crystal  theory  remark  Schottky barrier Φ_n [eV]
TiRu(100) [Pm-3m]/BaZrS3(100) [Pm-3m] interface, lattice match 4  ML-r2SCAN+rVV10 with HSE06 band edges  this method failed a lab check  -0.41
NbAs(001) [I41md]/Zr3GeO8(101) [I-42m] interface  ML-r2SCAN+rVV10 with HSE06 band edges  this method failed a lab check  1.23
La(0001) [P63/mmc]/HgF2(110) [Fm-3m] interface, lattice match 3  ML-r2SCAN+rVV10 with HSE06 band edges  this method failed a lab check  -0.25
Ni3Sn4(001) [C2/m]/CaTiSiO5(100) [P21/c] interface  ML-r2SCAN+rVV10 with HSE06 band edges  this method failed a lab check  0.52
Pmmn CuTe(001) on R-3m RbNdS2(10-14)  ML-r2SCAN+rVV10 with HSE06 band edges  this method failed a lab check; 4f levels left out  2.34
Pt2Si(112) [I4/mmm]/Sb2Te3(0001) [R-3m] interface  ML-r2SCAN+rVV10 with HSE06 band edges  this method failed a lab check  -0.14
Nb(110) [Im-3m]/PdP2O6(210) [Pmna] interface  ML-r2SCAN+rVV10 with HSE06 band edges  this method failed a lab check  2.38
Immm Nb3B4(001) on Pnma SrZrO3(010)  ML-r2SCAN+rVV10 with HSE06 band edges  this method failed a lab check  1.48